Predictions of a model fitted to DFT for materials that may not exist (not simulated directly)

ML-r2SCAN run on monoclinic HgCu3O4 (Pm) finished: bulk modulus = 98 GPa
ML-r²SCAN+D3 run on Ga11Si15As16Te46Se12 glass (remark: a learned potential made the glass) finished: estimated gap without tail states = 1.3 eV